Task: estimate the ML-r²SCAN result for RhMoIn2 (Fm-3m, #225).
Answer: predicted bandgap 0.00 eV

Task: estimate the ML-r²SCAN result for ZnIrCoZr (F-43m, #216).
Answer: free-carrier plasma frequency 2.98 eV

Q: What does ML-r²SCAN give for amorphous Si41Al35La17Ti7 oxide (remark: a learned potential made the glass)?
A: The energy of formation is -3.16 eV/atom.

Q: What does an ML model of a learned potential give for amorphous Si49Al38Ca13 oxide?
A: The mass density (ρ) is 2.57 g/cc.